ML-r2SCAN+rVV10 gives AlAs(111)B [F-43m]/Sb₂Te₃(0001) [R-3m], lattice match 2 an interface dipole potential of 0.78 eV. ML-r2SCAN+rVV10 predicts that Sr₂MgSe₃ [P-3m1] has an energy separation ΔE to the next valence band of 0.017 eV. ML-r2SCAN meta-GGA gives Fe₂MnCu₉ [P2/m] a Poisson's coefficient ν of 0.333. ML-r2SCAN meta-GGA gives BaPdCd₂ [Cmcm] a VLT (10 nm film) of 34.8 %.